Q: What does ML-r2SCAN give for amorphous Fe79B16La5 (remark: a learned potential made the glass)?
A: The formation energy is 0.1 eV atom⁻¹.

Task: estimate the ML-r²SCAN+rVV10 result for amorphous B92Si8 at 3.483 g/cm³ (remark: a learned potential made the glass).
Answer: formation energy 0.3 eV atom⁻¹

Q: What does ML-r²SCAN+rVV10 give for amorphous Lu2O3-Al2O3 (molar ratio 74:26) (remark: a learned potential made the glass)?
A: The formation energy is -3.6 eV atom⁻¹.

Q: What does ML-r²SCAN+rVV10 give for amorphous SnO2–Al2O3–ZnO (81.1 mol% SnO2, 8.1 mol% Al2O3, 10.8 mol% ZnO) (remark: a learned potential made the glass)?
A: The formation energy is -1.9 eV atom⁻¹.